Approximate values: calculated results with some random noise added.

The short answer is that the approximate HSE06 with spin–orbit coupling change in electron Schottky barrier height for substitutional B on Si site 1, coordinated by 3 Ti and 3 Si, on the film side of the interface between Si and amorphous Ti<sub>0.50</sub>Si<sub>0.50</sub> (wide sample 6) is -0.2 eV.
The change in electron Schottky barrier height that approximate HSE06 with spin–orbit coupling assigns to Sn substituting for Si in plane 3 (site 1, 4 Si neighbors) at the a-Ti<sub>0.50</sub>Si<sub>0.50</sub>/Si interface, sample 7 is 0.1 eV.
We report the approximate r²SCAN (VASP, relaxed) change in electron Schottky barrier height for B for Ge in plane 2 (site 7, with 1 Ti, 2 Ge and 1 Si as neighbours) at a contact of amorphous Ti0.50(Si,Ge)0.50 on Si0.5Ge0.5, wide sample 9 as about 0.09 eV.
Result for As for Si in the film (site 1, with 2 Ti and 4 Si as neighbours) at a contact of amorphous Ti0.50Si0.50 on Si, sample 6, approximate HSE06 with spin–orbit coupling level, change in electron Schottky barrier height: about -0.22 eV.
For Se_Si in the film at the a-Ti<sub>0.50</sub>Si<sub>0.50</sub>/Si interface (sample 21, site 10, neighbors: 7 Ti, 2 Si), we find the approximate r²SCAN (VASP, relaxed) change in electron Schottky barrier height to be about 0.33 eV.
Approximate HSE06 (VASP, unrelaxed, spin orbit: False) | a-Ti<sub>0.50</sub>(Si,Ge)0.50/Si<sub>0.5</sub>Ge<sub>0.5</sub> interface model 6 with Sb_Ge in plane 4 (site 3, first shell of 1 Ge and 3 Si) | change in electron Schottky barrier height | about -0.72 eV
For B substituting for Si on the film side of the a-Ti<sub>0.33</sub>(Si,Ge)0.67/Si<sub>0.5</sub>Ge<sub>0.5</sub> contact (site 2, coordinated to 2 Ti, 3 Ge and 1 Si, sample 3), we find the approximate r²SCAN (VASP, relaxed) change in electron Schottky barrier height to be about 0.04 eV.
